# Properties predicted by machine learning for materials that may not exist

[ML-r2SCAN with hybrid band edges] a-Sm0.5Sc0.5O0.91N0.39–GaP interface (remark: a learned potential made the glass; this method failed a lab check; 4f levels left out): CBO (Sm0.5Sc0.5O0.91N0.39 relative to GaP) = 0.79 eV